Learned estimates of DFT results (not simulated directly).

| crystal | space group | case | functional | remark | result |
|---|---|---|---|---|---|
| ZnSe/Sn on Si(110) | - | - | ML-HSE06+SOC | this method failed a lab check | conduction-band edge of the second layer above that of the first layer -0.42 eV |
| MnCoSb | Fm-3m | - | ML-r2SCAN | - | formation energy from the elements -0.17 eV atom⁻¹ |
| K$_2$SeS$_4$ | Pnnm | - | ML-r2SCAN | - | ε$_∞$ (r2SCAN) 4.26 |
| PdTiO4 | P21/c | - | ML-r2SCAN+U | - | electron effective mass m* 0.93 m_e |
| antifluorite Na$_2$Te(111)/monoclinic MgWO$_4$(110) | - | - | ML-r2SCAN+rVV10 with HSE06 band edges | - | valence-band edge of the film above that of the substrate 3.61 eV |
| junction between In$_x$Al$_{1-x}$As (x = 0.625) and InP, strained to GaSb (001) | - | - | ML-HSE06+SOC | this method failed a lab check | conduction-band edge of the second layer above that of the first layer 0.00 eV |
| amorphous Ti67Mg17Si16 oxide | - | - | an ML model of a learned potential | - | density ρ 3.81 g/cm³ |
| V$_3$Ru$_2$Ga$_2$ | R-3m | - | ML-r2SCAN | - | estimated E$_{gap}$ 0.00 eV |
| SnAs$_2$S$_4$ in bilayer form | - | - | ML-r2SCAN+rVV10 | this method failed a lab check | work of adhesion (W$_{ad}$) 0.297 J m-2 |
| amorphous SiO$_2$/HfO$_2$ with a mixed-oxide dipole layer (75% Ca, 25% Pr) | - | - | ML-r2SCAN | a learned potential made the glass; this method failed a lab check; the HfO2 is largely crystalline | threshold voltage shift -0.824 V |
| Gd2Pt2As | Aem2 | - | ML-r2SCAN | - | bulk modulus K 112 GPa |
| GaSb | P63mc | Te on Sb's site | ML-r2SCAN+rVV10 with HSE06 band edges | further charges may be stable | E(0/+1) - E$_{VBM}$ 0.68 eV |
| Ba dissolved in Ti at 550 K | - | - | ML-r2SCAN | - | Gibbs free energy of grain boundary segregation -0.62 eV |
| Ag$_2$MgGeSe$_4$ | I-4 | - | ML-r2SCAN | - | average lattice thermal conductivity κ$_L$ at 300 K without isotope scattering (Boltzmann transport equation, r2SCAN) 0.48 W/(m K) |
| Mg$_2$TiZn$_2$Si$_3$N$_8$ | Amm2 | Li on the Mg site | ML-HSE06 | further charges may be stable | E(−1/0) - E$_{VBM}$ 0.63 eV |
| SrMoS$_3$ | C2/c | - | ML-r2SCAN | - | ε(0) 19.1 |
| Bi$_2$CuInO$_6$ | P-1 | - | ML-r2SCAN and PBEsol | - | ε(0) 37.5 |
| cubic K$_2$O(110) covered by cubic TiN(100) | - | - | ML-r2SCAN+rVV10 with HSE06 band edges | this method failed a lab check | Schottky barrier to the conduction band 0.31 eV |
| TiPd$_2$Rh | P4/nmm | - | ML-r2SCAN | - | formation energy from the elements -0.61 eV atom⁻¹ |
| Ba20Sr2PIrPt6 | P-31m | - | ML-r2SCAN | without LO-TO splitting | highest optical phonon frequency at Γ 141 cm-1 |
| amorphous Zr$_{0.87}$Ta$_{0.13}$O$_{2.065}$ | - | - | ML-r2SCAN | a learned potential made the glass | static relative permittivity 23.8 |
| La2Cu2In | P4/mbm | - | ML-r2SCAN | - | resistivity ρ at 300 K 77 μΩ-cm |
| Ag$_4$ZrS$_4$ | F-43m | - | ML-r2SCAN+rVV10 | without LO-TO splitting | highest optical phonon frequency at Γ 387 cm-1 |
| ZnReIr$_2$Rh$_5$W$_9$ (112) surface | P4/nmm | - | ML-r2SCAN | - | E$_{vac}$ − E$_F$ 4.71 eV |
| Cd$_3$Bi$_7$ | Pma2 | Bi–Cd exchange defect, charge: 0 | ML-r2SCAN+rVV10 | - | defect formation energy E$_{form}$ of a closely spaced antisite pair 0.47 eV |
| BaSr3Sb8S24 | I-42m | temperature: 300 | ML-r2SCAN | - | average lattice thermal conductivity κ$_L$ at 300 K without isotope scattering (Boltzmann transport equation, r2SCAN) 0.42 W/(m K) |
| amorphous Si$_{0.9}$P$_{0.1}$O$_x$N$_y$ (N/(N+O) = 0.1) | - | - | ML-r2SCAN+rVV10 | a learned potential made the glass | formation energy relative to the pure elements -2.67 eV atom⁻¹ |
| Hg$_2$Nb$_2$O$_7$ | C2/c | La on the Hg site | an ML model of the study of a defect (r2SCAN, against HSE06's band edges) | further charges may be stable | defect formation energy E$_f$ (E$_F$ at midgap, most favorable chemical potentials) 0.29 eV |
| Ta2KRuN4 | I-4 | - | ML-r2SCAN | - | bulk modulus K 132 GPa |
| NaSn$_2$Br$_5$ | I4/mcm | Na–Sn exchange defect, charge: 0 | ML-r2SCAN+rVV10 | - | defect formation energy E$_{form}$ of a closely spaced antisite pair 0.25 eV |
| AlGeN$_3$ | P-31m | Cr on the Ge site | an ML model of the study of a defect (r2SCAN, against HSE06's band edges, with one trapped carrier's self-interaction removed) | further charges may be stable | defect formation energy E$_f$ (E$_F$ at midgap, most favorable chemical potentials) 0.63 eV |
| ZnMo$_2$O$_7$ | P2$_1$ | Al on the Zn site | ML-r2SCAN with HSE06 band edges | further charges may be stable | E(0/+1) - E$_{VBM}$ 3.70 eV |